Output of a DFT surrogate for materials that may not exist (not first-principles results)

La$_3$Cu$_2$ (P4/mbm) | ML-r²SCAN | unscreened plasma energy of free electrons 3.02 eV
NbPdIr6 (Fmmm) | ML-r²SCAN | interband ε2 (5 eV) 8.7
Lu$_4$AsP$_7$N$_{12}$O$_8$ (Pmc2$_1$), at 300 K | ML-r²SCAN | lattice thermal conductivity (c) 3.05 W/(m K)
Sr$_2$Ta$_3$InSn$_4$ (P$\bar{4}$m2) | ML-r²SCAN | interband ε2 (3 eV) 13.4
La$_6$AsP$_2$Se$_3$ (C2/m) | ML-r2SCAN+rVV10 | colour CIELAB (L*) 53.1
amorphous Hf46Si37K17 oxide | ML-r2SCAN with HSE06's shift (remark: a learned potential made the glass; this method failed a lab check) | refractive index at 633 nm 1.746
Mn$_3$CoIr$_{12}$ (P4/mmm) | ML-r²SCAN | interband ε2 (0.75 eV) 96
CrPd9Bi2 (P4/mmm) | ML-r²SCAN | resistivity times mean free path 26.1 ×10⁻¹⁶ Ω m²
Sc$_2$CoPd (Fm$\bar{3}$m) | ML-r²SCAN | lead of parallel spins over the best other order -1 meV per magnetic atom
MgHBr (P4/nmm) | ML-r²SCAN | vibrational free energy (600 K) -54 meV/atom
La$_2$Sc$_2$HN$_5$ (Cmcm) | ML-r2SCAN shifted to the HSE06 gap | birefringence at long wavelengths 0.179
Ca$_7$Ni$_{12}$TiO$_{32}$ (Cm) | ML-r2SCAN+U shifted to the HSE06 gap | direct absorption at 589 nm 0.1 per μm